# Approximate values from a learned model for real and hypothetical materials

Crystal, Space group, Case, Method, Remark, Result
Ca4MgSi2N6, Fddd, Fe on Mg's site, ML-r2SCAN with HSE06 band edges, further charges may be stable, transition level above valence band (+1/0) 1.4 eV
intermetallic TaIn4V, P4/mmm, -, ML-DFT (r2SCAN), -, predicted band gap 0.0 eV
scandium oxide Sc6O5, C2/m, (131) surface, ML-DFT (r2SCAN), -, work function 2.4 eV
O2TiIr4Si3, P-4m2, -, ML-DFT (r2SCAN), -, bulk modulus 222 GPa
intermetallic Ta3WMo8, Immm, "W–Mo exchange defect, charge: 0", ML-DFT (r2SCAN), -, energy to exchange two nearby atoms 0.0 eV
RuAl (110) coating on Y2SiO5 (001) (X2 oxyorthosilicate structure), -, -, ML-r2SCAN+rVV10, this method failed a lab check, work of separation 1.1 J/m²
MoO3 (100) covered by Mo2C (010), -, -, ML-r2SCAN+rVV10, this method failed a lab check, work of separation 2.3 J/m²
barium manganese nickel arsenide BaMnNiAs2, I-4m2, -, ML-DFT (r2SCAN), -, predicted band gap 0.0 eV
β-Al0.75Ga1.25O3/β-Al0.75In0.25GaO3 on β-Al0.25In0.25Ga1.5O3(010), -, -, an ML model of a dielectric-dependent hybrid + spin-orbit coupling, this method failed a lab check, hole barrier from the first layer into the second 0.0 eV
Ti4VZnFeTc, C2, -, ML-DFT (r2SCAN), -, plasma frequency 2.4 eV
Co2FeAl (110)/cubic HfO2 (110) Schottky contact, -, -, ML-r2SCAN+rVV10 with HSE06 band edges, this method failed a lab check, electron barrier 1.9 eV
ZrTh7O16, C2/m, -, ML-DFT (r2SCAN), -, static permittivity 21
NiAl (110) coating on TiO2 (110) (rutile structure), -, -, ML-r2SCAN+rVV10 with HSE06 band edges, -, electron barrier 0.3 eV
Cu2HfSr, Fm-3m, (110) surface, an ML model of the study of adsorption in HSE06 (starting from r2SCAN's structures), -, adsorption energy of S by HSE06 -3.3 eV
iron molybdenum oxide Fe7Mo3O18, P42/mcm, (100) surface, ML-DFT (r2SCAN), -, surface energy 0.9 J/m2
P4H4BeN10, Pbcn, -, ML-r2SCAN+rVV10, -, predicted band gap 5.1 eV
amorphous Ga16Ge5Al10Se69, -, -, ML-r2SCAN+D3, a learned potential made the glass, formation energy -0.4 eV/atom
indium gallium oxide InGaO3, P63/mmc, Pd_{Ga}, ML-r2SCAN with HSE06 band edges, further charges may be stable, transition level above valence band (+1/0) 2.3 eV
GeS2, I-42d, H_{i}, "an ML model of the study of a defect (r2SCAN, against HSE06's band edges)", further charges may be stable, "defect's formation energy in mid-gap, under the growth that favours it 1.4 eV"
Ni3Sn4/AlN (0001), -, -, ML-r2SCAN with HSE06 band edges, this method failed a lab check, electron barrier 2.5 eV
K(H3PO4)(H2PO4), Cm, (010) surface, ML-DFT (r2SCAN), -, ionization energy 7.6 eV
GdMnTeO6, C2/c, -, "ML-HSE06, on the structure from r2SCAN+U", -, electronic permittivity 4.0
amorphous Ti51Al29Lu20 oxynitride with 55% N, -, -, ML-r2SCAN+rVV10, a learned potential made the glass, Young's modulus 153 GPa
intermetallic SrMgIn2, Pnma, -, ML-DFT (r2SCAN), -, plasma frequency 2.6 eV
Ba (110) coating on SrVO3 (110) (cubic perovskite structure), -, -, ML-r2SCAN+rVV10, this method failed a lab check, work of separation 1.7 J/m²
zirconium tungsten oxide ZrWO, P4/nmm, -, ML-DFT (r2SCAN), -, predicted band gap 0.0 eV
InAl2SiN4 (001) surface, I-42m, -, an ML model of the study of adsorption in HSE06 (starting from r2SCAN+rVV10's structures), -, adsorption energy of O by HSE06 0.1 eV
MoGeAs, C2/m, -, ML-DFT (r2SCAN), -, predicted band gap 0.0 eV
thallium yttrium fluoride TlYF4, Pnma, -, ML-hybrid DFT (HSE06), -, electronic permittivity 2.9
Y2Si3Ge4Ir9, R-3m, -, ML-DFT (r2SCAN), -, plasma frequency 3.9 eV
CaCdIn4Se4S4, F-43m, -, ML-r2SCAN+rVV10, -, mean electron mass 0.16 m_e
Mg4B6O12Se, I-43m, "V_{Se}^{×}, Se-rich", ML-DFT (r2SCAN), -, defect formation energy 5.5 eV